## barium tantalum oxide (Ba3Ta2O8) (P2, #3)
ML-HSE06 hybrid DFT results
estimated VBM–CBM gap: 5.43 eV

## Ca2MgSn3Te6 (P-3m1)
ML-HSE06+D3 results
estimated VBM–CBM gap: 0.96 eV

## Cu3BaSbO5 (P2221, #17)
ML-HSE06 hybrid DFT results
estimated VBM–CBM gap: 1.81 eV

## SrAs2O6 (C2/c, #15)
ML-HSE06 hybrid DFT results
estimated VBM–CBM gap: 4.97 eV

## TcPbO4Cl (Pmn21, #31)
ML-HSE06 hybrid DFT results
estimated VBM–CBM gap: 3.76 eV

## rubidium beryllium selenide (Rb2Be3Se4) (Ibam, #72)
ML-HSE06 hybrid DFT results
estimated VBM–CBM gap: 3.94 eV

## calcium iron aluminum oxide (CaFeAlO4) (I-4, #82)
ML-HSE06 hybrid DFT results
estimated VBM–CBM gap: 4.56 eV

## Ba3TiFe2Sn5 intermetallic (R-3, #148)
ML-GW (G0W0@r²SCAN) results
estimated VBM–CBM gap: 0.33 eV